Estimated by a model fitted to DFT

tetragonal FeNi(100) grown on monoclinic CuAl(001); estimated r²SCAN+rVV10; work per unit area to separate the interface into two free surfaces: 3.76 J/m²
rhombohedral B(01-12) grown on kesterite-type Cu2ZnSnS4(100); estimated r²SCAN+rVV10; work per unit area to separate the interface into two free surfaces: 2.31 J/m²
hexagonal PtSn(10-10) grown on cubic Li2S(111); estimated r²SCAN+rVV10 (remark: this method failed a lab check: work of separation); work per unit area to separate the interface into two free surfaces: 0.49 J/m²
rhombohedral Y2C(0001) grown on orthorhombic Y4C5(100); estimated r²SCAN+rVV10; work per unit area to separate the interface into two free surfaces: 1.4 J/m²
orthorhombic Cu2SnTe3(101) grown on body-centered cubic Mo(111); estimated r²SCAN+rVV10; work per unit area to separate the interface into two free surfaces: 2.9 J/m²
tetragonal W2B(211) grown on monoclinic HfO2(111); estimated r²SCAN+rVV10 (remark: this method failed a lab check: work of separation); work per unit area to separate the interface into two free surfaces: 1.85 J/m²
B1 NdTe(100) grown on cubic LaRu2(111); estimated r²SCAN+rVV10; work per unit area to separate the interface into two free surfaces: 1.86 J/m²
L12 Ni3Si(100) grown on tetragonal La2Pd2O5(100); estimated r²SCAN+rVV10 (remark: this method failed a lab check: work of separation); work per unit area to separate the interface into two free surfaces: 1.58 J/m²